Rough figures, taken from calculations and perturbed at random

Formula; Symmetry; System; Method; Remark; Result
beta-gallium oxide; -; pair made of a C dopant on an O site and a Ti dopant on a Ga site; approximate HSE06; -; (+/-) transition level below the conduction band 0.97 eV
α-quartz silica; -; pair made of a B dopant on a Si site and Cu in an interstitial position; approximate HSE06; the host may rearrange around B_Si–Cu_i(-2); (0/2-) transition level below the conduction band 1.05 eV
α-quartz germanium dioxide; -; pair made of a F dopant on an O site and an Y dopant on a Ge site; approximate HSE06; the host may rearrange around F_O–Y_Ge(+2); (2+/+) double donor level below the conduction band 4.76 eV
silicon-I; -; pair made of a substitutional Pd impurity and H in an interstitial position; approximate HSE06; -; (0/-) acceptor level below the conduction band 0.58 eV
IGZO; P2/m; pair made of a Li dopant on a Zn site and a N dopant on an O site, ordered alloy phase; approximate HSE06; -; (-/2-) double acceptor level below the conduction band 0 eV
zinc-blende GaAs; F-43m; Ga on As's site next to N on As's site; approximate HSE06; -; (0/-) acceptor level below the conduction band 0.39 eV
wurtzite ZnO; P63mc; Ga on Zn's site next to interstitial H; approximate HSE06; at or just beyond a band edge in HSE06; (2+/0) transition level below the conduction band 0.06 eV
4H-silicon carbide; P6₃mc; pair made of an Al dopant on a Si site and a Be dopant on a Si site; approximate HSE06; -; (2-/3-) triple acceptor level below the conduction band 1.72 eV